Every entry in this file is a machine-learned estimate of what the listed functional would return, not a calculated or measured result. Some random noise has been added.

The relaxed work of separation (impurity left on the energetically preferred surface) for the In (101)/ZnO (112̄0) interface after the addition of H impurities at 1.2e15 cm⁻² (remark: not checked against measurements), according to estimated r2SCAN, is 0.2 J m-2.
Within estimated r2SCAN, the dopant segregation energy (positive if the dopant prefers the semiconductor interior to every interface site) for the GdSi/SiGe (001) heterointerface hosting a single Be atom replacing Si (remark: an idealized interface) comes to about -1.8 eV.
Here the binding energy (positive if they attract) (between neutral defects) for the (As_Si–Ru_Si) defect complex in zinc blende GeSi (F-43m, ordered arrangement of the alloy atoms) is given by estimated HSE06 as 1.3 eV.
The estimated r²SCAN+rVV10 functional places the separation energy per unit area (after relaxation, impurity kept on the side that minimizes the energy) for Cu (111) on CaO (001) with 1.4e15 atoms/cm² of B between them (remark: this method failed a lab check: a work of adhesion's change between two substrates) at about 1.37 J m-2.
Entry for an overlayer of NiAl (110) on VB (101) with S at 13.3 atoms per nm² at the buried interface (remark: not checked against measurements): estimated r2SCAN relaxed work of adhesion = about 1.6 J m-2.
Note on Mo on B's site next to P on As's site in cubic BAs (F-43m): complex binding energy (neutral pair from neutral constituents, isolated defects minus complex) with estimated HSE06 is 0.6 eV.
